Sc3HfGeGa7 (Pmm2) / ML-r²SCAN / enthalpy of formation -0.59 eV atom⁻¹
Ba3Te2Se (C2/m) / ML-r²SCAN / modulus of rigidity (G) 19.2 GPa
Ag2CuCl4 (I-42m) / ML-r²SCAN+rVV10 / effective mass of electrons 10.5 mₑ
a-SiO2/AlO_x/a-HfO2 (10.9×10¹⁴ Al atoms/cm² in the interlayer) / ML-r²SCAN (remark: a learned potential made the glass; this method failed a lab check; the HfO2 is largely crystalline) / shift in threshold voltage 0.200 V
glassy Ti0.93Si0.07O1.13N0.58 / ML-r²SCAN (remark: a learned potential made the glass) / static dielectric constant 32.8
Mg6Ga5Sn (Cmmm) / ML-r²SCAN / estimated energy gap 0.00 eV
glassy SiO2–ZrO2 (69 mol% SiO2, 31 mol% ZrO2) / ML-r²SCAN (remark: a learned potential made the glass) / static dielectric constant 6.93
HgCd3V4O14 (Pmna), (110) facet / ML-r²SCAN / specific surface energy 0.59 J/m2
La2Ga14Fe4CuAu (P4/nmm), (001) surface / ML-RPBE / DFT (RPBE) adsorption energy for H* -0.06 eV
SmIr2Sn2 (P4/nmm) / ML-r²SCAN / intrinsic resistivity at 300 K 51 micro-ohm cm
1L WS2/Ru(11-20) / ML-r²SCAN+rVV10 with HSE06 band edges (remark: this method failed a lab check) / barrier height ΦBn 0.93 eV
Ag (Fm-3m), antimony dissolved at low concentration / ML-r²SCAN / solution energy relative to the elemental solute 0.23 eV
Ba2Cu(AsO4)2 (C2/m), temp. 300 K / ML-r²SCAN / κ_lat without phonon-isotope scattering 2.54 W/(m·K)
MgSe (P63mc), As on Se's site / ML-r²SCAN+rVV10 with HSE06 band edges (remark: further charges may be stable) / charge-state transition level (+1/0) referenced to the VBM 0.90 eV
WTe2(001) on SrTiO3(100) / ML-r²SCAN+rVV10 with HSE06 band edges (remark: this method failed a lab check) / barrier height ΦBn 1.31 eV
TbSb2TlGe2 (P63/mmc), (0001) facet / ML-r²SCAN / work function φ 3.56 eV